## glassy BaSbSe (atomic ratio Ba:Sb:Se = 25:13:62)
ML-r2SCAN+rVV10 results
remark: a learned potential made the glass
density: 5.1 g/cm³

## LiMnFeO4 [Imma]
ML-r2SCAN results
estimated band gap: 0.9 eV

## Eu5Hf2Zr5Zn4In [#123], neutral vacancy on the Eu sublattice (V_Eu), Eu-rich limit
ML-r2SCAN results
formation energy: 1.7 eV

## glassy Ga22In13.3Hf3.9O60.8
ML-r2SCAN results
remark: a learned potential made the glass
static dielectric constant: 14

## Ta2C(01−11)–Ni(001) interface
ML-r2SCAN+rVV10 results
remark: this method failed a lab check
work of separation: 4.5 J/m²

## LaCaTaO5 [#129]
ML-r2SCAN results
electronic permittivity: 3.7

## amorphous Sb31Al18Te31Se20
ML-r2SCAN+rVV10 results
remark: a learned potential made the glass
formation energy: -0.3 eV/atom

## Mg5Ir2O10 [C2221]
ML-r2SCAN results
electron effective mass: 10 electron masses

## junction between MgTe and Hg0.125Cd0.875S0.125Te0.875 on a (001) GaSb substrate
ML-HSE06 + SOC results
remark: this method failed a lab check
electron barrier from the first layer into the second: -1.3 eV

## (3 1 0) RbLa(NH2)4 surface [#15]
ML-r2SCAN results
ionization energy: 4.1 eV

## (11-20) LuBiO3 surface [#161]
ML-r2SCAN results
adsorption energy of OOH by r2SCAN: 3.4 eV

## glassy SbPSe (atomic ratio Sb:P:Se = 18:73:9)
ML-r2SCAN+rVV10 results
remark: a learned potential made the glass
density: 3.8 g/cm³

## RbTaO2F2 [#14]
ML-r2SCAN results
formation energy: -3.2 eV per atom

## ZrMn2Pd8 [#12]
ML-r2SCAN results
formation energy: -0.5 eV per atom

## In3Si5ON9 [#122]
ML-r2SCAN results
static dielectric constant: 10

## V3Ni3Ge4Ir2 [#107]
ML-r2SCAN results
mean linear thermal expansion at 300 K: 10 ppm/K

## Si(001) covered by LuB2, with S segregated at the interface
ML-r2SCAN results
interface energy: 1.0 J/m²

## LaMnAl11O19 [#186]
ML-r2SCAN results
electron effective mass: 3 electron masses

## Sr-terminated SrZrO3(101)–Co(0001) interface
ML-r2SCAN+rVV10 with HSE06 band edges results
electron barrier: 1.7 eV

## (2 0 1) Hf2VFe5B2 surface [#127]
ML-PBEsol results
surface energy: 3.4 J/m²

## LiCaAgSiS4 [I-4], (100) surface
ML-r2SCAN+rVV10 results
ionization energy: 6.0 eV

## B2 TbMg(110) on top of tetragonal ZrO2(101)
ML-r2SCAN+rVV10 results
remark: this method failed a lab check
work of separation: 1.9 J/m²

## Ge(111) covered by PtIn2
ML-r2SCAN with HSE06 band edges results
remark: this method failed a lab check
electron barrier: 0.7 eV

## (3 1 -1) CsRb2KV2O7 surface [#12]
ML-r2SCAN results
ionization energy: 5.5 eV

## Ag3Zn2Al3S8 [#81]
ML-DD-r2SCANH with spin-orbit coupling results
estimated band gap: 3.6 eV

## junction between In0.125Ga0.875As0.8125Sb0.1875 and ZnxCd1−xS (x = 0.625) on a (110) Ge substrate
ML-HSE06 + SOC results
remark: this method failed a lab check
electron barrier from the first layer into the second: -0.1 eV

## Ti4BeBi2 [I4/mcm]
ML-r2SCAN+rVV10 results
estimated band gap: 0.0 eV

## MgCd3O4 [P-43m], Br on O's site
ML-r2SCAN with HSE06 band edges results
remark: further charges may be stable
transition level above valence band (+1/0): 1.8 eV

## SmCr3Te3O12 [#176]
ML-r2SCAN results
shear modulus: 39 GPa

## glassy AsSbSe (atomic ratio As:Sb:Se = 7:7:86)
ML-r2SCAN+D3 results
remark: a learned potential made the glass
estimated gap without tail states: 1.4 eV

## glassy B:H (83 at.% B and 17 at.% H, density 2.854 g/cm³)
ML-r2SCAN+rVV10 results
remark: a learned potential made the glass
formation energy: 0.3 eV/atom

## K2Rb3Cu4Ge10Pt6 [#4]
ML-r2SCAN results
bulk modulus: 53 GPa